Estimated by a model fitted to DFT

hexagonal PtSb(10-10)/PuBr3-type dysprosium chloride (010)
functional: estimated r2SCAN+rVV10
remark: this method failed a lab check: work of separation
work of separation per unit area: 0.22 J m-2

tetragonal tantalum tetratelluride (110)/orthorhombic silver metasilicate (001)
functional: estimated r2SCAN+rVV10
remark: this method failed a lab check: work of separation
work of separation per unit area: 0.91 J m-2

I4/mmm In(101) on P6222 TaGe2(10-10)
functional: estimated r2SCAN+rVV10
work of separation per unit area: 1.85 J m-2

tetragonal titanium trialuminide (001)/cubic LaPd₃(100)
functional: estimated r2SCAN+rVV10
work of separation per unit area: 4.46 J m-2

Pm-3m Sc3InN(100) on I41/amd Sn(110)
functional: estimated r2SCAN+rVV10
work of separation per unit area: 2.08 J m-2

orthorhombic perovskite lanthanum chromite (100)/hexagonal molybdenum disulfide (0001)
functional: estimated r2SCAN+rVV10
work of separation per unit area: 0.5 J m-2

P4/nmm CaHCl(001) on F-43m ZnS(100)
functional: estimated r2SCAN+rVV10
work of separation per unit area: 0.47 J m-2

cubic cesium fluoride (100)/wurtzite copper(I) iodide (10-10)
functional: estimated r2SCAN+rVV10
work of separation per unit area: 0.27 J m-2